# Estimates from a network trained on simulations for materials that may not exist (not calculations)

ML-r2SCAN gives the dilute limit of Sc doping in copper (space group Fm-3m, No. 225) a heat of solution with respect to the pure elemental solute of 0.03 eV.

ML-r2SCAN+rVV10 gives InTaS<sub>4</sub> (space group P2<sub>1</sub>/c, No. 14) an incompressibility of 37.4 GPa.